About these data: all values are estimated by a machine-learned model of the named method and are neither calculated nor measured. Some random noise has been added.

As for an extra Co atom between lattice sites located at the Si(001)/amorphous Ga0.9Al0.1O1.5 boundary (remark: an idealized interface; a learned potential made the glass), the interfacial dopant segregation energy with surrogate r2SCAN comes out at -0.1 eV.
Question: For an interface holding 1.0e15 B atoms per square centimetre between In(101) and wurtzite-type ZnO(11-20) (remark: not checked against measurements), what is the impurity-modified work of separation in surrogate r2SCAN? Answer: about 0.7 J/m².
At the surrogate HSE06 level, the defect binding energy (pair and separate parts all uncharged, positive means bound) for the nearest-neighbour pair of one Ca atom in place of a host Ge atom and one O atom in place of a host Ge atom in Ge is 3.46 eV.
The association energy (energy released on pairing, with all species neutral) that surrogate HSE06 assigns to a pair of adjacent defects in monolayer WSe2 comprising a single Pt adatom and the Sb_Se substitutional defect is 1.3 eV.
For the neutral-pair binding energy (positive when the pair is more stable than its separate neutral parts) for Re on a host lattice site next to an interstitial C atom in silicon, the surrogate HSE06 value is 2.3 eV.
Density functional theory with surrogate HSE06 puts the association energy (energy released on pairing, with all species neutral) for the first-neighbour pair formed by the Sc_Ge substitutional defect and one vanadium atom in an interstitial position in SiGe, ordered as zinc blende (the real alloy is random) at 2.36 eV.
The short answer is that the surrogate HSE06 defect-pair binding energy for the 1NN complex of one W atom adsorbed on the sheet with substitutional Pd on the W site in monolayer WS2 (remark: all defects neutral) is 5.5 eV.
Q: What is the surrogate HSE06 pair binding energy (neutral charge states, negative if unbound) for a substitutional Ti atom and one In atom in place of a host Ge atom side by side in germanium? A: about -0.2 eV.
Surrogate r2SCAN interfacial work of separation for a film of Al3Sc(111) on delafossite-type PtCoO2(01-12) with a sheet density of 8.3e14 F atoms per cm² at the interface (remark: not checked against measurements): 1.26 J/m².
[surrogate HSE06] The pair binding strength (energy by which the neutral pair lies below its separate neutral constituents) for a defect pair in silicon with Sb on the Si sublattice next to a substitutional Ge atom is 0.1 eV.
Turning to an interface between Cu3Se2 and Si(110) containing the As_Si substitutional defect (remark: an idealized interface), the surrogate r2SCAN solute segregation energy (energy with the dopant at its preferred interface site less that with it in the semiconductor) amounts to -0.9 eV.
Here the bulk-to-interface transfer energy (dopant energy at the best interface site minus that in the semiconductor) for ZrPt3 on Ge(110) with an interstitial Pd atom at the interface (remark: an idealized interface) is given by surrogate r2SCAN as -1.3 eV.
For reference, the surrogate r2SCAN+rVV10 work of separation (relaxed, with the impurity staying on whichever surface gives the lower energy) for the Au(001)/rutile-type IrO2(100) boundary decorated with 1.10 ML of Al (remark: this method has passed no lab check, and failed one on pairs that react) is about 2.44 J/m2.
Density functional theory with surrogate HSE06 puts the neutral-pair binding energy (positive when the pair is more stable than its separate neutral parts) for interstitial Cu and Na occupying one Ga site side by side in zinc-blende GaSb at 1.3 eV.
Going by surrogate HSE06, the interstitial-to-cluster binding energy for Fe at an interstitial site held at the vacancy-centred B3V cluster in Ge (remark: all defects neutral) should be about 3.5 eV.
Estimated dopant segregation energy (positive if the dopant prefers the semiconductor interior to every interface site) for an interface between Y and Si(111) containing an extra H atom between lattice sites (remark: an idealized interface) (surrogate r2SCAN): about -1.7 eV.
The surrogate r2SCAN result for the interfacial segregation energy (energy at the preferred interface site, taking the semiconductor interior as zero) of H at an interstitial site located at the Ge(111)/Ru2P boundary (remark: an idealized interface) is -1.2 eV.
